Task: estimate the ML-r²SCAN+U result for Ag₃Ni₂O₄ [P6₃/mmc].
Answer: estimated bandgap energy 0.00 eV